Machine-learning estimates, not calculations

ML-estimated r²SCAN+rVV10 run on ζ-Fe2N-type W₂C(111)/orthorhombic CaAg(111) interface finished: work of separation = 2.5 J/m²
ML-estimated r²SCAN+rVV10 run on Pm-3m Fe4N(100) on I41/amd Mo2N(001) finished: work of separation = 4.2 J/m²
ML-estimated r²SCAN+rVV10 run on P21/m TaSe3(001) on Imm2 Cu2SnTe3(010) finished: work of separation = 0.3 J/m²
ML-estimated r²SCAN+rVV10 run on Fe(110) on Ca-ended CaTiO3(010) (orthorhombic perovskite structure) (remark: this method failed a lab check: a work of adhesion's change between two substrates) finished: work of separation = 1.4 J/m²
ML-estimated r²SCAN+rVV10 run on Pnma NiSi(001) on R-3m KLaO2(0001) (remark: this method failed a lab check: work of separation) finished: work of separation = 0.5 J/m²
ML-estimated r²SCAN+rVV10 run on hexagonal MnSb(10-10)/3C-Ag(110) interface finished: work of separation = 1.7 J/m²
ML-estimated r²SCAN+rVV10 run on H-phase Ti₂AlN(0001)/A15 W(110) interface finished: work of separation = 5.3 J/m²
ML-estimated r²SCAN+rVV10 run on Pnma IrGe(011) on Aem2 Ta3S2(010) finished: work of separation = 0.8 J/m²
ML-estimated r²SCAN+rVV10 run on cubic RuAl(110)/tetragonal AgAlSe₂(101) interface (remark: this method failed a lab check: work of separation) finished: work of separation = 1.6 J/m²
ML-estimated r²SCAN+rVV10 run on cubic ZrB₁₂(110)/cubic pyrochlore Ca₂Ta₂O₇(110) interface (remark: this method failed a lab check: work of separation) finished: work of separation = 1.5 J/m²
ML-estimated r²SCAN+rVV10 run on cubic LuRh₂(111)/tetragonal MoSi₂(110) interface finished: work of separation = 4.4 J/m²
ML-estimated r²SCAN+rVV10 run on rhombohedral B₁₃C₂(01-12)/cubic CoSi₂(110) interface finished: work of separation = 4.1 J/m²
ML-estimated r²SCAN+rVV10 run on cubic CoSi₂(111)/orthorhombic Pd₃Te₂(021) interface finished: work of separation = 2.4 J/m²
ML-estimated r²SCAN+rVV10 run on hexagonal MoP(10-11)/cubic ZrRu(100) interface finished: work of separation = 4.1 J/m²
ML-estimated r²SCAN+rVV10 run on cubic TaN(100)/zinc-blende BN(100) interface (remark: this method failed a lab check: work of separation) finished: work of separation = 3 J/m²
ML-estimated r²SCAN+rVV10 run on rhombohedral Ga₂O₃(0001)/tetragonal Pb₂ZrTiO₆(110) [perovskite (100)] interface finished: work of separation = 1.9 J/m²